Estimated by a model fitted to DFT

| crystal | method | remark | W_sep [J/m2] |
|---|---|---|---|
| NdPdBi(110)/ZnTe(110) | estimated r2SCAN+rVV10 | - | 0.93 |
| Fm-3m ThN(100) on Pm-3m LaZn(110) | estimated r2SCAN+rVV10 | - | 1.68 |
| PbSe(111)/CaWO4(112) | estimated r2SCAN+rVV10 | - | 0.32 |
| Na(100)/ZrAl3(001) | estimated r2SCAN+rVV10 | - | 1.06 |
| P6/mmm HfB2(10-11) on P63/mcm Ta5N6(0001) | estimated r2SCAN+rVV10 | - | 3.15 |
| Sr2TiO4(001) covered by Mg(0001) | estimated r2SCAN+rVV10 | this method failed a lab check: a work of adhesion's change between two substrates | 0.78 |
| Cu3Au(100)/NaLuS2(10-14) | estimated r2SCAN+rVV10 | this method failed a lab check: work of separation | 1.17 |
| OsP2(001)/CuCl(110) | estimated r2SCAN+rVV10 | - | 1.39 |
| BaO2(110)/cubic CdSe(111)A | estimated r2SCAN+rVV10 | - | 0.5 |
| hexagonal Co(10-10)/BaZnF4(110) | estimated r2SCAN+rVV10 | this method failed a lab check: work of separation | 0.86 |
| Pm-3m KMgH3(110) on P-4m2 AlGaAs2(112) [zincblende (110)] | estimated r2SCAN+rVV10 | - | 1.17 |
| P4/nmm ZrS(001) on P4132 Mo3Al2C(100) | estimated r2SCAN+rVV10 | - | 1.68 |
| TaIr3(110)/cubic ZnS(110) | estimated r2SCAN+rVV10 | this method failed a lab check: work of separation | 2.47 |
| LiTaO3(11−20) covered by V(110) | estimated r2SCAN+rVV10 | this method failed a lab check: a work of adhesion's change between two substrates | 2.83 |
| Pnma ThS2(001) on Fd-3m C(111) | estimated r2SCAN+rVV10 | - | 2.52 |
| K2PtS2(011)/BAs(110) | estimated r2SCAN+rVV10 | - | 0.33 |
| PtP2(110)/PtAs2(110) | estimated r2SCAN+rVV10 | - | 3.83 |
| TbMg(100)/Zr(0001) | estimated r2SCAN+rVV10 | - | 2.65 |
| V2AlC(0001)/NaI(100) | estimated r2SCAN+rVV10 | this method failed a lab check: work of separation | 0.75 |
| MnPt(001)/CoAl(110) | estimated r2SCAN+rVV10 | - | 4.11 |
| ScGe(010)/Y4C5(100) | estimated r2SCAN+rVV10 | - | 1.34 |
| Ca(111)/MoSe2(0001) | estimated r2SCAN+rVV10 | this method failed a lab check: work of separation | 1.15 |
| Fm-3m DyH2(111) on I4/mmm Cs2HgO2(001) | estimated r2SCAN+rVV10 | this method failed a lab check: work of separation | 0.43 |
| Im-3m Nb(110) on I4mm Pb2ZrTiO6(100) [perovskite (110)] | estimated r2SCAN+rVV10 | this method failed a lab check: work of separation | 2.9 |